Estimates from a network trained on simulations for known or invented materials.

Calculations on TbMnFeGe2 (space group C2/m) with ML-r²SCAN, quasi-harmonic to first order yield an α_V/3 at 300 K (r2SCAN) of 12.4 ×10⁻⁶ K⁻¹.

Calculations on Mg3TaZn8CoRh3 (space group I4/mmm) with ML-r²SCAN, quasi-harmonic to first order yield an α_V/3 at 300 K (r2SCAN) of 13.5 ×10⁻⁶ K⁻¹.

With ML-r²SCAN, we obtain for BaCu2Ge2 (space group I4/mmm) a mean linear CTE at 300 K of 17.6 ×10⁻⁶ K⁻¹.

With ML-r²SCAN, we obtain for Fe3Co2Si2NiGe (space group P3) a mean linear CTE at 300 K of 11.5 ×10⁻⁶ K⁻¹.

Calculations on In2VO5 (space group C2/c) with ML-r²SCAN, quasi-harmonic to first order yield an α_V/3 at 300 K (r2SCAN) of 5.7 ×10⁻⁶ K⁻¹.

Calculations on Sr4MoRu3Pt (space group Pmc21) with ML-r²SCAN yield a mean linear CTE at 300 K of 11.2 ×10⁻⁶ K⁻¹.

With ML-r²SCAN, we obtain for Ra2ZnTeO6 (space group Fm-3m) a mean linear CTE at 300 K of 13.0 ×10⁻⁶ K⁻¹.

With ML-r²SCAN, quasi-harmonic to first order, we obtain for Y2PtZn (space group Amm2) an α_V/3 at 300 K (r2SCAN) of 12.0 ×10⁻⁶ K⁻¹.

Calculations on Co2SeS (space group Fmm2) with ML-r²SCAN+rVV10, quasi-harmonic to first order yield an α_V/3 at 300 K (r2SCAN) of 8.4 ×10⁻⁶ K⁻¹.

With ML-r²SCAN, quasi-harmonic to first order, we obtain for La4Ir3Zn (space group Pmm2) an α_V/3 at 300 K (r2SCAN) of 10.3 ×10⁻⁶ K⁻¹.

With ML-r²SCAN, quasi-harmonic to first order, we obtain for Tl3BS3 (space group P21/m) an α_V/3 at 300 K (r2SCAN) of 26.5 ×10⁻⁶ K⁻¹.

With ML-r²SCAN, quasi-harmonic to first order, we obtain for SrSnAs2 (space group R-3c) an α_V/3 at 300 K (r2SCAN) of 14.6 ×10⁻⁶ K⁻¹.